Estimates, from a fitted model

# ML-estimated electronic dielectric constant; ML-estimated band gap energy [electron volts]; ML-estimated melting point [K]
EuHgPO is 10.4 0.8 1276
barium zinc iron oxide (Ba2Zn2Fe12O22) is 4.93 1.9 1624
iron rhodium bromide (FeRh2Br8) is 5.4 1.8 645
aluminum indium nitride (Al0.9In0.1N) is 4.34 5.0 2378
BrCl5 is 3.73 2.8 189
Tb0.96Pr0.04FeO3 is 5.3 2.1 2000
AgH is 7.6 2.0 696
ytterbium scandium oxide (YbScO3) (space group Pnma) is 4.06 4.2 2552